ML estimates for materials that may not exist (not simulated directly):

Q: What does ML-r2SCAN with hybrid band edges give for a 3C-SiC channel with a Ta₀.₆Ge₀.₄O₂.₃ dielectric (remark: a learned potential made the glass; this method failed a lab check)?
A: The electron tunneling barrier is 1.51 eV.

Task: estimate the ML-r2SCAN+rVV10 result for Zn(0001) on Sc2Si2O7(111) (thortveitite structure) (remark: this method failed a lab check).
Answer: work of separation 0.49 J/m2

Q: What does ML-GW (G0W0@r2SCAN) give for CuGaO₃ in C2/m?
A: The predicted energy gap is 1.47 eV.

Q: What does ML-r2SCAN with hybrid band edges give for a gallium nitride channel with a Ga₀.₆Zr₀.₄O₁.₇ dielectric (remark: a learned potential made the glass; this method failed a lab check)?
A: The electron tunneling barrier is 1.10 eV.